Cr8GaTi7 (#160) by ML-r²SCAN → bulk elastic modulus 108 GPa